Estimated by a model fitted to DFT

## Ir(111) on NaTaO3(120) (orthorhombic perovskite structure)
surrogate r2SCAN+rVV10 results
remark: this method failed a lab check: a work of adhesion's change between two substrates
separation work: 1.03 J/m^2